ML-HSE06 gives an O atom occupying a P lattice site (OP) in ordered InAs0.5P0.5 (I-42d) (remark: further charges may be stable) a (+/0) charge transition level above the VBM of 0.90 eV. ML-RPBE predicts that the (011) surface plane of Na2O6PV (P21/c) has a RPBE-calculated hydrogen adsorption energy ΔE_H* of -0.17 eV. an ML model of a dielectric-dependent hybrid with spin–orbit coupling gives Ca0.5Pb0.5Zr0.5Sn0.5O3/Y0.5Bi0.5Al0.25Sc0.75O3, pseudomorphic on KNb0.75Sb0.25O3(001) (remark: this method failed a lab check) a valence-band offset (Ca0.5Pb0.5Zr0.5Sn0.5O3 minus Y0.5Bi0.5Al0.25Sc0.75O3) of -0.13 eV. ML-r2SCAN predicts that AgMoO2(NO3) (Pbcn) has an E_form of -1.09 eV/atom. an ML model of the study of a defect (r²SCAN, against HSE06's band edges, with one trapped carrier's self-interaction removed) gives a Mn atom occupying an Au lattice site (MnAu) in AuInS3 (Pnma) (remark: further charges may be stable) a defect formation enthalpy at mid-gap E_F under the growth conditions most favourable to the defect of 0.48 eV. ML-r2SCAN gives the (11-20) surface plane of Be27S26Te (P3m1) a surface formation energy of 0.61 J m⁻². ML-r2SCAN gives Ag2AuCuO4 (Immm) a plasma frequency of 1.58 eV. ML-r²SCAN+rVV10 predicts that indium(101) on a N-terminated ditantalum nitride (−12−11) substrate (remark: this method failed a lab check) has a work of separation of 1.88 J m⁻². ML-r2SCAN predicts that Ta2Zn3Pd3 (Pm-3m) has an electron-phonon resistivity at 300 K of 28.1 μΩ·cm. ML-r²SCAN with HSE06's shift gives Te0.41Ge0.22Se0.2Sb0.17 glass (remark: a learned potential made the glass; this method failed a lab check) a predicted Tauc gap energy E_T of 0.78 eV. ML-HSE06 gives the (010) surface of SrW2O7 (Cmc21) (from the bulk band edges) an ionization energy of 7.82 eV. ML-HSE06 with spin–orbit coupling predicts that InGaAs (In content 75%)/In0.375Ga0.625As0.75Sb0.25, pseudomorphic on In0.5Al0.5As(001) (remark: this method failed a lab check) has a conduction-band offset (In0.375Ga0.625As0.75Sb0.25 minus In0.75Ga0.25As) of 0.24 eV.